Estimated by a model fitted to DFT

| crystal | symmetry | case | functional | result |
|---|---|---|---|---|
| zinc-blende GaP | F-43m | nearest-neighbour configuration of the C interstitial and one Cd atom in place of a host Ga atom | ML-estimated HSE06 | defect-pair binding energy for Cd_Ga(-1) + C_i(+2) → Cd_Ga–C_i(+1) 1.22 eV |
| zinc-blende InP | - | Ga on the In site next to interstitial O | ML-estimated HSE06 | binding energy (positive if they attract) (between neutral defects) 0.18 eV |
| bixbyite In2O3 | - | nearest-neighbor pair of Ti on the In site and S in place of one O atom | surrogate HSE06 | binding energy of the pair in charge state +1 0.05 eV |
| rutile GeO2 | - | carbon replacing a germanium atom next to iron replacing a germanium atom | surrogate HSE06 | complex binding energy, C_Ge(0) + Fe_Ge(0) → C_Ge–Fe_Ge(0) 0.49 eV |
| h-BN | P63/mmc | single Sc atom replacing B paired with C on the B sublattice at nearest-neighbour distance | estimated HSE06 | binding energy of the pair in charge state +1 0.74 eV |
| theta-Al2O3 | - | Li on Al's site next to P on Al's site | ML-predicted HSE06 | binding energy evaluated at the conduction band's bottom -1.12 eV |
| hexagonal La2O3 | - | C occupying one O site as a nearest neighbour of the N_O substitutional defect | ML-estimated HSE06 | binding energy, neutral complex from neutral partners 2.16 eV |
| Cu2O | Pn-3m | single Y atom replacing Cu directly beside one C atom in an interstitial position | ML-estimated HSE06 | complex binding energy for total charge +1 1.43 eV |
| monoclinic ZrO2 | - | complex of Cd at a Zr site and Si replacing an O atom | estimated HSE06 | association energy for Cd_Zr(-2) + Si_O(+2) → Cd_Zr–Si_O(0) 2.13 eV |
| rock-salt MgO | - | nearest-neighbor pair of substitutional In on the Mg sublattice and Cl on the O site | estimated HSE06 | binding energy in the neutral charge state 0.6 eV |
| crystalline InGaZnO4, with Ga and Zn ordered in rows | - | Si on In's site next to Sr on Zn's site | ML-predicted HSE06 | binding energy of the pair in charge state +1 0.36 eV |
| tetragonal SrTiO3 | I4/mcm | complex of Si at a Sr site and a Ti vacancy | estimated HSE06 | binding energy for all-neutral constituents 3.95 eV |
| romarchite (SnO) | - | nearest-neighbor pair of Mg substituting for Sn and As at a Sn site | estimated HSE06 | binding energy (positive if they attract) (between neutral defects) 0.29 eV |
| α-quartz SiO2 | - | Sn substituting for Si paired with one Cd atom in place of a host Si atom at nearest-neighbour distance | ML-HSE06 | binding energy (Fermi level at the conduction band's bottom) -1.59 eV |
| silicon | - | Sc_Si-Ni_i pair | ML-estimated HSE06 | binding energy with pair and constituents neutral 0.72 eV |
| monoclinic HfO2 | P21/c | C on Hf's site next to interstitial F | ML-estimated HSE06 | binding energy evaluated at the conduction band's bottom -0.16 eV |